Compound & Space group & Method & Remark & Minimum lattice thermal conductivity [W/(m K)] \\
\hline
Hf$_{2}$Ge$_{3}$Si & #20 & ML-r²SCAN & probably metallic, and in good metals electrons carry most of the heat & 0.94 \\